Estimated by a model fitted to DFT

{"compound": "Au", "space_group": "Fm-3m", "system": "vacancy-assisted Mo on Au sites (with V_Au), fcc", "method": "ML-estimated r2SCAN", "activation energy for migration [eV]": 1.1}
{"compound": "SiC", "space_group": "F-43m", "system": "O hopping via vacancies, 3C, on C's site, paired with a vacancy of C, charge +1", "method": "ML-r2SCAN", "rate-limiting migration barrier [eV]": 4.56}